Task: estimate the ML-r²SCAN+rVV10 result for the orthorhombic BaTiO3(100)/ErSb(100) interface (remark: this method failed a lab check).
Answer: work of separation 1.28 J/m2

Task: estimate the ML-r²SCAN+rVV10 result for the Zr5Te4(110)/As2Te3(100) interface (remark: this method failed a lab check).
Answer: work of separation 0.60 J/m2

Task: estimate the ML-r²SCAN+rVV10 result for the Ar(100)/MgAl2O4(110) interface (remark: this method failed a lab check).
Answer: work of separation 0.14 J/m2

Q: What does ML-r²SCAN+rVV10 give for the ZrTe2(0001)/Ta2O5(110) interface (remark: this method failed a lab check)?
A: The work of separation is 0.39 J/m2.

Q: What does ML-r²SCAN+rVV10 give for the RuSb2(010)/PtSi(011) interface (remark: this method failed a lab check)?
A: The work of separation is 1.68 J/m2.

Task: estimate the ML-r²SCAN+rVV10 result for P-3m1 BaMg2P2(0001) on I-42d AgGaTe2(101) (remark: this method failed a lab check).
Answer: work of separation 0.61 J/m2

Q: What does ML-r²SCAN+rVV10 give for the RbF(100)/rhombohedral CuAlO2(01-12) interface (remark: this method failed a lab check)?
A: The work of separation is 0.57 J/m2.

Task: estimate the ML-r²SCAN+rVV10 result for the BP(100)/cubic PbTiO3(100) interface (remark: this method failed a lab check).
Answer: work of separation 2.27 J/m2